Estimates from a network trained on simulations for materials that may not exist (not simulated directly):

Crystal & Space group & System & Functional & Result \\
\hline
NdGa2 & P6/mmm & (20-21) surface & ML-r2SCAN & surface energy per unit area 1.26 J/m2 \\
NbBr4 & C2/m & - & ML-HSE06 & electronic contribution to the dielectric constant 5.03 \\